Rough figures, taken from calculations and perturbed at random

formula & space group & system & method & remark & result \\
\hline
HfZrO4 & Pc & 0 state of Mn_int, ordered ferroelectric, unpaired electrons: 1 & approximate r2SCAN & If the spin changes on the way, to 3 unpaired electrons, the barrier in r2SCAN could be as low as 1.76 eV; If the spin changes on the way, to 3 unpaired electrons, the barrier in HSE06 could be as low as 1.50 eV & activation energy for migration (along [1 0 0]) 2.35 eV \\
Ga2O3 & C2/m & interstitial Pt diffusion, β-phase, charge +2 & approximate r2SCAN & - & rate-limiting migration barrier (along [0 1 0]) 1.37 eV \\